Compound & Space group & System & Method & Remark & Result \\
\hline
amorphous Si0.7Nb0.3O2.15 on Si & - & - & ML-r2SCAN with hybrid band edges & a learned potential made the glass; this method failed a lab check & ΔE$_{c}$ (barrier for electrons) 1.17 eV \\
I4/mmm NbGa3(101) on Cmce LaOS(110) & - & - & ML-r2SCAN+rVV10 with HSE06 band edges & this method failed a lab check & n-type Schottky barrier height 1.67 eV \\
CaMgC$_{4}$O$_{10}$ & P4/ncc, no. 130 & calcium vacancy (Va$_{Ca}$) diffusion, ion charge: 2, path: the easiest & ML-r2SCAN on a learned potential's paths & - & diffusion barrier 2.34 eV \\
CdGeP2 & I-42d & - & ML-HSEsol & - & static relative permittivity 12.2 \\